Surrogate-model predictions:

Crystal & Space group & Method & Remark & Result \\
\hline
a-Al–Si–Se (11 at.% Al, 49 at.% Si and 40 at.% Se) & - & ML-r2SCAN+rVV10 & a learned potential made the glass & gravimetric density 3.31 g/cm3 \\
LaAgSb2O5 & P422 & ML-r2SCAN+rVV10 & - & bulk elastic modulus 67 GPa \\
YPt3 (110)/As2Se3 (010) stack & - & ML-r2SCAN+rVV10 with HSE06 band edges & this method failed a lab check & electron injection barrier 1.19 eV \\
Sc6YS8 & Fm-3m & ML-r2SCAN+rVV10 & - & bulk elastic modulus 96 GPa \\
TiAl (101)/CaMg2N2 (0001) stack & - & ML-r2SCAN+rVV10 with HSE06 band edges & this method failed a lab check & electron injection barrier 1.95 eV \\
crystalline Nb3ZrC4 gate electrode on amorphous HfSiO4 & - & ML-r2SCAN meta-GGA & a learned potential made the glass; this method failed a lab check & effective work function (EWF) 4.37 eV \\
(100) C8H8FNO surface & Cc & ML-r2SCAN meta-GGA & - & ionization energy 5.33 eV \\
single-layer HfS2 on a Ti (0001) electrode & - & ML-r2SCAN+rVV10 with HSE06 band edges & this method failed a lab check & electron injection barrier 0.56 eV \\